# Predictions of a model fitted to DFT for possibly hypothetical materials

At the ML-HSE06 level, the (001) surface of Ba2Si3O8 (P21) (from the bulk band edges) shows an ionization energy of 6.37 eV.
At the ML-r²SCAN level, a (101)-oriented BiGaN2 surface (I-42d, No. 122) (from the bulk band edges) shows an ionization energy of 4.33 eV.
According to ML-r²SCAN+rVV10, the (0001) surface of Sr2Ga2SeS4 (P-3m1) (from the bulk band edges) has an ionization energy of 5.03 eV.
At the ML-HSE06 level, a (001)-oriented NiSn2O5 surface (P2_1/m, No. 11) (from the bulk band edges) shows an ionization energy of 7.97 eV.
At the ML-HSE06 level, a (001)-oriented NiSiO3 surface (P2_12_12_1, No. 19) (from the bulk band edges) shows an ionization energy of 8.62 eV.
At the ML-HSE06 level, a (10-5)-oriented PtSn7W8O32 surface (C2, No. 5) (from the bulk band edges) shows an ionization energy of 6.39 eV.
At the ML-r²SCAN level, a (10-2)-oriented Na3ScS3 surface (P2_1/c, No. 14) (from the bulk band edges) shows an ionization energy of 4.86 eV.
At the ML-r²SCAN level, a (101)-oriented NdHoZr2O7 surface (Imma, No. 74) (from the bulk band edges) (remark: 4f levels left out) shows an ionization energy of 6.13 eV.
At the ML-r²SCAN+U level, the (100) surface of MnInF3 (Ama2) (from the bulk band edges) shows an ionization energy of 5.11 eV.
According to ML-HSE06, a (10-11)-oriented LiHF2 surface (R-3m, No. 166) (from the bulk band edges) has an ionization energy of 10.48 eV.
At the ML-r²SCAN level, a (111)-oriented SrBi2B2O7 surface (Cmcm, No. 63) (from the bulk band edges) shows an ionization energy of 5.71 eV.
At the ML-r²SCAN level, a (110)-oriented FrYO2 surface (C2/c, No. 15) (from the bulk band edges) shows an ionization energy of 3.04 eV.
According to ML-r²SCAN+rVV10, a (001)-oriented Ge20H26O16Zn2 surface (P-1, No. 2) (from the bulk band edges) has an ionization energy of 5.43 eV.
According to ML-HSE06, a (101)-oriented Ba2MgGe4B2O14 surface (I-42m, No. 121) (from the bulk band edges) has an ionization energy of 7.38 eV.
At the ML-HSE06 level, a (10-1)-oriented Na2ZrSe3 surface (C2/m, No. 12) (from the bulk band edges) shows an ionization energy of 5.59 eV.
According to ML-r²SCAN, a (10-10)-oriented Y3ZnAlS7 surface (P6_3, No. 173) (from the bulk band edges) has an ionization energy of 6.08 eV.
At the ML-r²SCAN level, a (10-10)-oriented Ba3V6Si4O26 surface (P-62m, No. 189) (from the bulk band edges) shows an ionization energy of 8.18 eV.
According to ML-HSE06, the (-241) surface of C20H16Cl2O4 (P-1) (from the bulk band edges) has an ionization energy of 6.12 eV.
According to ML-HSE06, the (001) surface of Li2BeSiS4 (I-42m) (from the bulk band edges) has an ionization energy of 5.20 eV.
At the ML-HSE06 level, the (010) surface of InSeAsS3 (Cmce) (from the bulk band edges) shows an ionization energy of 6.70 eV.
According to ML-HSE06, a (01-11)-oriented BaCa2SrSi2O8 surface (P-3, No. 147) (from the bulk band edges) has an ionization energy of 5.53 eV.
According to ML-HSE06, the (001) surface plane of W2N2(SN4) (C2/c, No. 15) (from the bulk band edges) has an ionization energy of 6.62 eV.
According to ML-HSE06, a (10-11)-oriented LaHAt2 surface (P6_3/mmc, No. 194) (from the bulk band edges) has an ionization energy of 6.00 eV.
According to ML-HSE06, a (100)-oriented CuMg2BS4 surface (I-4, No. 82) (from the bulk band edges) has an ionization energy of 6.59 eV.